Surrogate-model predictions for real and hypothetical materials (not simulated directly)

Task: estimate the ML-r2SCAN+rVV10 result for Rb$_{2}$CaSiSe$_{4}$ (I$\bar{4}$2m).
Answer: predicted E$_{gap}$ 3.02 eV

Task: estimate the ML-hybrid DFT (HSE06) result for amorphous Si82Y18 oxide (remark: a learned potential made the glass).
Answer: predicted band gap including tail states 5.98 eV

Task: estimate the ML-r2SCAN+rVV10 result for a-Al–B–P–O (28.4 at.% Al, 5.7 at.% B, 4.2 at.% P and 61.7 at.% O) (remark: a learned potential made the glass).
Answer: dens. 2.88 g cm⁻³

Task: estimate the ML-DFT (r2SCAN) result for Pd in dilute solid solution in molybdenum (Im$\bar{3}$m).
Answer: solution energy relative to the elemental solute 0.95 eV

Task: estimate the ML-r2SCAN with HSE06 band edges result for N on Se's site in FeSbSe (P21/c) (in the growth that favours it most) (remark: further charges may be stable).
Answer: defect formation energy with E$_{F}$ halfway between the VBM and CBM 2.91 eV

Q: What does ML-DFT (r2SCAN) give for Sc$_{3}$GaGe$_{5}$Rh$_{3}$ (Pmma)?
A: The rigidity modulus is 64 GPa.

Q: What does ML-r2SCAN+rVV10 with HSE06 band edges give for TiAl(101) on top of WO$_{3}$(001)?
A: The n-type Schottky barrier is -0.02 eV.

Q: What does ML-DFT (r2SCAN) give for BaCaLuPaSe$_{6}$ (Pc)?
A: The ε$_{s}$ is 16.7.

Task: estimate the ML-r2SCAN+rVV10 result for Y4S3O3 (P-1).
Answer: Tr(κ$_{L}$)/3 of the isotopically pure material at 300 K (BTE, r2SCAN functional) 5.9 W/(m·K)

Task: estimate the ML-r2SCAN+rVV10 result for Si$_{2}$Ni$_{5}$Ge$_{3}$S$_{15}$ (C2/m) (at 300 K).
Answer: κ$_{lat}$ without phonon-isotope scattering 8.2 W/(m·K)

Q: What does ML-DFT (r2SCAN) give for Co3Ga2Rh2 (Immm)?
A: The rigidity modulus is 78 GPa.

Task: estimate the ML-DFT (r2SCAN) result for NaYSn (P-62m).
Answer: rigidity modulus 33.2 GPa

Task: estimate the ML-DFT (r2SCAN) result for calcium pyrotantalate (Pc) (at 300 K).
Answer: κ$_{lat}$ without phonon-isotope scattering 2.54 W/(m·K)

Task: estimate the ML-r2SCAN+rVV10, from the Fermi surface result for MgHgAl$_{2}$ (P4/mmm).
Answer: mean free-carrier plasma frequency ω$_{pl}$ 9.56 eV

Q: What does ML-DFT (r2SCAN) give for Hf$_{2}$Co$_{2}$In (P4/mbm)?
A: The formation enthalpy is -0.29 eV atom⁻¹.

Q: What does ML-DFT (r2SCAN) give for crystalline Ta3NbN4 on amorphous HfO2 with 7 O/nm² between them (remark: a learned potential made the glass; this method failed a lab check)?
A: The gate electrode EWF is 5.18 eV.

Q: What does ML-DFT (r2SCAN) give for YPd2Al3 (P6/mmm)?
A: The formation enthalpy is -0.89 eV atom⁻¹.

Task: estimate the ML-DFT (r2SCAN) result for LT-zirconium molybdate.
Answer: ion-clamped dielectric constant 3.56

Task: estimate the ML-DFT (r2SCAN) result for Gd2CrRuO6 (R3).
Answer: m$_{e}$* 5.5 m0

Task: estimate the ML-DFT (r2SCAN) result for Cs4Al2PbSn (Amm2).
Answer: formation enthalpy -0.21 eV atom⁻¹

Task: estimate the ML-DFT (r2SCAN) result for the (100) surface of RuTeSe (Pca21).
Answer: VBM depth below vacuum 4.98 eV

Q: What does an ML model of the study of adsorption in HSE06+D4 (starting from r2SCAN's structures) give for the (10-11) surface of Ra3Nb2O8 (R-3m)?
A: The ΔE$_{ads}$(HCOO) at the HSE06-D4 level is 0.01 eV.

Task: estimate the ML-HSE06 with spin–orbit coupling result for the GaN/Mg$_{0.3125}$Cd$_{0.25}$Zn$_{0.4375}$O heterojunction on Cd$_{0.25}$Zn$_{0.75}$O(10$\bar{1}$0) (remark: this method failed a lab check).
Answer: electron barrier from GaN into Mg$_{0.3125}$Cd$_{0.25}$Zn$_{0.4375}$O -0.31 eV

Task: estimate the ML-r2SCAN with HSE06 band edges result for N on Al's site in InAl7N8 (Cm) (remark: further charges may be stable).
Answer: E(0/1−) - E$_{VBM}$ 2.53 eV